Compound, Space group, Functional, Enthalpy of formation [eV/atom]
Li17N6H, P31m, ML-hybrid DFT (HSE06), -0.38